Surrogate-model predictions

{"compound": "HfZrO4", "space_group": "Pc", "system": "Be on Zr's site next to interstitial N, an ordered alloy", "method": "estimated HSE", "binding energy for n-type limit, EF = Ec (positive = bound) [eV]": 0.15}
{"compound": "monoclinic HfO2", "space_group": "P21/c", "system": "Sc on Hf's site next to interstitial N", "method": "ML-estimated HSE", "binding energy for (Sc_Hf–N_i)⁺ formed from Sc_Hf⁻ + N_i²⁺ (positive = bound) [eV]": 0.93}
{"compound": "diamond cubic Si", "space_group": "Fd-3m", "system": "Nb on Si's site next to Sn on Si's site", "method": "ML-HSE", "binding energy for (Nb_Si–Sn_Si)⁺ formed from Nb_Si⁺ + Sn_Si⁰ (positive = bound) [eV]": 0.19}
{"compound": "zinc-blende InP", "space_group": "F-43m", "system": "Ag on In's site next to O on P's site", "method": "estimated HSE", "binding energy for (Ag_In–O_P)⁰ formed from Ag_In⁻ + O_P⁺ (positive = bound) [eV]": 0.98}
{"compound": "4H-SiC", "space_group": "P63mc", "system": "Fe on C's site next to a vacancy of C", "method": "ML-HSE", "binding energy for (Fe_C–V_C)⁻ formed from Fe_C⁻ + V_C⁰ (positive = bound) [eV]": 2.46}
{"compound": "θ-Al2O3", "system": "substitutional F impurity at the O site next to a substitutional Br impurity at the O site", "method": "ML-predicted HSE", "binding energy for n-type limit, EF = Ec (positive = bound) [eV]": 1.03}
{"compound": "β-Ga2O3", "space_group": "C2/m", "system": "Br on O's site next to Lu on Ga's site", "method": "estimated HSE", "binding energy for (Br_O–Lu_Ga)⁺ formed from Br_O⁺ + Lu_Ga⁰ (positive = bound) [eV]": -0.18}
{"compound": "zinc-blende GaAs", "space_group": "F-43m", "system": "substitutional Zr impurity at the Ga site next to a substitutional Se impurity at the As site", "method": "estimated HSE", "binding energy for (Se_As–Zr_Ga)⁰ formed from Se_As⁺ + Zr_Ga⁺ + 2 e⁻ (positive = bound) [eV]": 0.17}
{"compound": "monoclinic ZrO2", "space_group": "P21/c", "system": "S on O's site next to W on Zr's site", "method": "surrogate HSE", "binding energy for (S_O–W_Zr)⁰ formed from S_O⁰ + W_Zr⁰ (positive = bound) [eV]": 0.49}
{"compound": "cubic ZnSe", "system": "interstitial Cu next to a substitutional Si impurity at the Zn site", "method": "ML-predicted HSE", "binding energy for EF = Ev + Eg/2 (positive = bound) [eV]": -0.66}